Estimates, from a fitted model

For each compound: ML-estimated band gap [electronvolts]; ML-estimated volume per atom V₀ [Å³]; ML-estimated formation enthalpy per atom [eV per atom]; ML-estimated thermal conductivity κ [W/(m K)]
BaScTlSe₃: 1.55 28.2 -1.69 0.77
CuO₀.₃S₁.₇: 1.44 16.89 -0.24 5.5
Gd₂SrFe₂O₇: 2.27 12.50 -2.90 3.47
Si₂Os: 0.94 13.99 -0.39 19.9
Zn₀.₂₉Cd₀.₇₁O: 2.60 12.83 -1.44 6.0
SiAg₂O₂.₇Br₀.₃: 2.74 14.35 -1.58 0.78
hexagonal Ba₃MgTe₄ (P6₃mc, #186): 2.54 38.1 -1.75 1.14
HoN₀.₉₅P₀.₀₅: 1.71 14.67 -1.92 6.7
Ge₀.₁Sr₀.₉Se₀.₉S₀.₁: 2.76 29.2 -2.10 1.46
HoFe0.24Cr0.76O3: 2.25 11.10 -3.11 3.13
RbH2B5O9: 6.33 10.99 -2.37 2.33
GaAg₅Se₄: 1.02 22.4 -0.27 0.291
P₀.₉₉₉Ge₀.₀₀₁: 0.37 19.46 -0.04 28.6
Ca₀.₁Sr₀.₉PbO₃: 1.92 14.47 -1.98 1.63
Nb₂Cu₃S₇.₅Se₀.₅: 1.59 21.2 -0.72 1.96
K₀.₀₆Na₀.₉₄Cl: 8.33 23.0 -2.14 4.22
Ta₀.₁NbV₀.₉O₅: 2.56 15.95 -2.63 3.30
cubic C₀.₈₅Os₀.₁₅ (Fd3̄m, #227): 2.16 8.11 0.22 71
HfAg₂Te₃: 0.51 27.1 -0.53 0.484
Cs₃Ag₁₈PS₁₃: 1.70 22.7 -0.36 0.238
Ba₂ZnP₂: 1.28 28.9 -1.05 1.28
P₅Te₂: 1.16 24.1 -0.04 3.43
Cs₃P: 1.05 43.2 -0.39 0.492
Ca6Ag2.72Sn4.28S16: 1.96 23.5 -1.24 1.08